Machine-learning estimates.

At the ML-r2SCAN+rVV10 level, the (010) surface of YMgAu2 (Pmmn) shows a surface energy per unit area of 1.23 J m⁻².
At the ML-DFT (PBEsol) level, the (102) surface plane of Ru$_{63}$Zn (Fmm2) shows a surface energy per unit area of 3.22 J m⁻².
At the ML-r2SCAN meta-GGA level, the (112) surface plane of YRu$_{4}$B$_{4}$ (I4$_{1}$/acd) shows a surface energy per unit area of 2.41 J m⁻².
According to ML-r2SCAN+rVV10, the (121) surface plane of Ba$_{3}$In$_{4}$Bi$_{4}$ (Immm) has a surface energy per unit area of 0.46 J m⁻².
According to ML-r2SCAN+rVV10, the (010) surface plane of Zr$_{2}$N$_{2}$Te (Aea2) has a surface energy per unit area of 1.07 J m⁻².
According to ML-r2SCAN meta-GGA, the (11$\bar{2}$1) surface plane of Cr$_{2}$BeAu$_{3}$ (P3$_{1}$12) has a surface energy per unit area of 1.34 J m⁻².
According to ML-r2SCAN meta-GGA, the (10$\bar{1}$1) surface plane of NaLu$_{2}$CuSe$_{4}$ (R3m) has a surface energy per unit area of 0.55 J m⁻².
According to ML-r2SCAN+rVV10, the (001) surface plane of BaMn$_{2}$Sb$_{2}$ (I4/mmm) has a surface energy per unit area of 0.71 J m⁻².
According to ML-r2SCAN meta-GGA, the (110) facet of TbNi2Sb2 (terbium nickel antimonide) (#129) has a surface energy per unit area of 0.87 J m⁻².
According to ML-r2SCAN+rVV10, the (110) surface plane of Li$_{2}$SiS$_{3}$ (Cmc2$_{1}$) has a surface energy per unit area of 0.47 J m⁻².
At the ML-r2SCAN meta-GGA level, the (131) surface plane of GeV$_{2}$S$_{4}$ (C2/m) shows a surface energy per unit area of 0.33 J m⁻².
At the ML-r2SCAN meta-GGA level, the (0001) surface plane of Bi$_{3}$Sn$_{2}$Te$_{2}$ (R$\bar{3}$m) shows a surface energy per unit area of 0.13 J m⁻².